README: all listed values are machine-learned estimates of what the stated method would give and should not be cited as calculations or measurements. Some random noise has been added.

Estimated work of separation (relaxed, with the impurity staying on whichever surface gives the lower energy) for an overlayer of Al3Sc(111) on hafnium monosilicide (210) (FeB structure) with 1/4 ML of B at the buried interface (remark: this method has passed no lab check, and failed one on pairs that react) (ML-estimated r²SCAN+rVV10): about 3.1 J m⁻².
Result for one Cr atom in an interstitial position in the interfacial region of PdIn (CsCl type)/germanium(100) (remark: an idealized interface), ML-estimated r2SCAN level, bulk-to-interface transfer energy (dopant energy at the best interface site minus that in the semiconductor): about -1.98 eV.
Our ML-estimated r2SCAN estimate of the segregation energy per dopant atom for substitutional Sb at the interface between tin and germanium(100) (remark: an idealized interface) is -0.91 eV.
Property: complex binding energy (neutral pair from neutral constituents, energy released on pairing); system: N on Ge's site next to Pd on Ge's site in diamond-cubic Ge (Fd-3m); ML-estimated HSE06 value: about 1.86 eV.
The ML-estimated HSE06 number for the incremental interstitial binding energy of an extra W atom between lattice sites held at a monovacancy with four Be substituted in its first shell in elemental silicon (remark: all defects neutral) is 2.77 eV.
